Machine-learning estimates, not calculations

Im-3m Ta(100) on top of I4/mmm Y<sub>2</sub>BiO<sub>2</sub>(001) by ML-r2SCAN+rVV10 -> ideal work of separation (W<sub>sep</sub>) 2.9 J/m^2
P6<sub>3</sub>/mmc Zr(10-11) on top of I4/mmm Dy<sub>2</sub>O<sub>2</sub>Te(102) by ML-r2SCAN+rVV10 (remark: this method failed a lab check: work of separation) -> ideal work of separation (W<sub>sep</sub>) 2.19 J/m^2